Rough figures, taken from calculations and perturbed at random

[approximate HSE06] monoclinic HfO2 [P21/c], S at a site normally held by O in the first coordination shell of the O monovacancy (remark: S_O–v_O(+6) is lower with its parts further apart; S_O–v_O(+6) has rearranged away from the named sites; S_O–v_O(+6) may not be converged; the host may rearrange around S_O–v_O(+6); a level of S_O–v_O may be missing): position of the +6/+4 level above the VBM = 0.53 eV
[approximate HSE06] beta-Ga2O3 [C2/m], carbon on the oxygen site paired with an extra, interstitial lithium atom (remark: the host may rearrange around C_O–Li_i(+3); the host may rearrange around C_O–Li_i(+4)): thermodynamic +4/+3 level above the valence band = 1.86 eV
[approximate HSE06] hafnon, HfSiO4, B on Si's site next to P on Si's site: location of ε(+2/+1) above the valence band edge = -0.07 eV
[approximate HSE06] α-Al2O3 [R-3c], complex of a carbon atom occupying an oxygen site and zirconium at an aluminum site (remark: C_O–Zr_Al(-2) is lower with its parts further apart; C_O–Zr_Al(-2) has rearranged away from the named sites; the host may rearrange around C_O–Zr_Al(-2); C_O–Zr_Al(-3) has rearranged away from the named sites; the host may rearrange around C_O–Zr_Al(-3)): -2/-3 ionization level above the VBM = 8.06 eV
[approximate HSE06] 3C-SiC, V_Si-H_i complex (remark: v_Si–H_i(+1) can rearrange into a lower defect; v_Si–H_i can rearrange into a lower defect): location of ε(+1/0) above the valence band edge = -0.36 eV
[approximate HSE06] β-Si3N4 [P63/m], Mg substituting for Si directly beside a single Hf atom replacing Si: -1/-2 level, VBM-referenced = 2.23 eV
[approximate HSE06] monoclinic ZrO2 [P21/c], Sc on Zr's site next to Ti on Zr's site: 0/-1 charge-state transition energy above the VBM = 0.4 eV